# Machine-learning estimates for possibly hypothetical materials (not simulated directly)

crystal; space group; system; functional; remark; (−/0) defect level above the top of the valence band [eV]
ordered In₀.₁₂₅Sc₀.₈₇₅N; #8; C at the N position (C_N); ML-r2SCAN with HSE06 band edges; further charges may be stable; 0.5
Li2ZnGeSe4; I-4; Ge vacancy; ML-DD-RSH-CAM; further charges may be stable; 2.6
Ga₁₈FeAs₄Se₁₉S; #160; C at the As position (C_As); ML-r2SCAN with HSE06 band edges; further charges may be stable; 0.4
ordered ZnTe₀.₂₅S₀.₇₅; #160; Zn-site vacancy (V_Zn); ML-HSE06; further charges may be stable; 0.1
AgNiSbTe3; P212121; Ag on Ni's site; ML-HSE06; further charges may be stable; 0.4
NaPbB₅O₉; #14; Co at the Pb position (Co_Pb); ML-r2SCAN with HSE06 band edges; further charges may be stable; 4.5
YO2H2Cl; P2_1/m; terbium replacing chlorine; ML-HSE06; "further charges may be stable; 4f levels left out"; 5.2
Cu₂HgGeS₄; #31; Cu-site vacancy (V_Cu); ML-r2SCAN with HSE06 band edges; further charges may be stable; 0.0
Y₂P₆O₂₁; #2; Mg at the Y position (Mg_Y); ML-HSE06; further charges may be stable; 0.9
AgGaTeS; #9; Ag-site vacancy (V_Ag); ML-HSE06; further charges may be stable; 0.0
LaF3; P63/m; interstitial Ca; ML-HSE06; further charges may be stable; 8.5
Ag₂V₄O₁₁; #12; Si at the vanadium position (Si_V); ML-r2SCAN with HSE06 band edges; further charges may be stable; 0.8
RbCrP₂SeS₆; #5; P antisite on the S site (P_S); ML-HSE06; further charges may be stable; 1.5
RbSbH₂I₈; #2; H-site vacancy (V_H); ML-r2SCAN+rVV10 with HSE06 band edges; further charges may be stable; 1.0
InBO₃; #167; Be at the B position (Be_B); ML-r2SCAN with HSE06 band edges; further charges may be stable; 1.6
In4Te2S; Pnnm; N on S's site; ML-DD-RSH-CAM; further charges may be stable; 0.0
TeSeO4; Cc; N on O's site; ML-HSE06; further charges may be stable; 1.1
Ca₂LaHO₃; #129; O-site vacancy (V_O); ML-HSE06; further charges may be stable; 4.2
SrLaAsSe; #160; C at the Se position (C_Se); ML-r2SCAN+rVV10 with HSE06 band edges; further charges may be stable; 0.4
LiGeSe₂; #2; P at the Se position (P_Se); ML-HSE06; further charges may be stable; 0.8
PtP₂; #205; Ti at the P position (Ti_P); ML-HSE06; further charges may be stable; 0.4
BeIn₄TeAs₄Se₂S; #2; Be antisite on the In site (Be_In); ML-HSE06; further charges may be stable; 0.1
quartz-type AlAsO₄; -; Te at the O position (Te_O); ML-HSE06; further charges may be stable; 5.7
BaAg₂MgV₂O₈; #147; interstitial H atom (Hᵢ); ML-r2SCAN with HSE06 band edges; further charges may be stable; 3.8